Estimated by a model fitted to DFT

Within surrogate r2SCAN, Sr hopping via vacancies in BN (F-43m) (zinc-blende, on B's site, paired with a vacancy of B, charge -4) is found to have a migration barrier of 3.74 eV.
Diffusing Au interstitials in the +1 charge state in HfO2 (P21/c) (monoclinic) was studied in ML-estimated r2SCAN, where its rate-limiting migration barrier equals 2.5 eV.
Within estimated r2SCAN, vacancy-mediated Pd diffusion in NiSi (Pnma) (orthorhombic, on Si's site, paired with a vacancy of Si) is found to have a kinetic barrier to long-range diffusion of 1.75 eV.
Within surrogate HSE06, the interstitial As atom [+5] in bixbyite Sc2O3 is found to have an energy barrier for diffusion (excluding formation) of 2.14 eV.
Within surrogate HSE06, the I_O–V_O complex carrying total charge +3 in Al2O3 (θ-phase) is found to have a migration barrier of 2.71 eV.
Within surrogate r2SCAN, diffusing Si interstitials in the 0 charge state in Cu2O (cuprite) is found to have a kinetic barrier to long-range diffusion of 0.74 eV.
Within ML-HSE06, Nb interstitial with charge +5 in LiTaO3 (rhombohedral) is found to have a hopping barrier for long-range diffusion of 3.98 eV.
Substitutional Ru on the C sublattice diffusing with a C vacancy in TiC (Fm-3m) (rock-salt) was studied in ML-predicted r2SCAN, where its hopping barrier for long-range diffusion equals 4.82 eV.
Within ML-estimated r2SCAN, W_Zn bound to a nearest-neighbour Zn vacancy in charge state -2 in zinc-blende ZnTe is found to have an activation energy for migration of 1.72 eV.
Within ML-r2SCAN, Ti_int carrying total charge +1 in orthorhombic Si2N2O is found to have a long-range migration barrier of 0.82 eV.
Within ML-r2SCAN, Al atom at an interstitial site in the +1 charge state in TiO2 (rutile) is found to have a diffusion barrier of 1.26 eV.
Within ML-r2SCAN, the Cu_N–V_N complex in TiN (Fm-3m) (rock-salt) is found to have an activation energy for migration of 3.47 eV.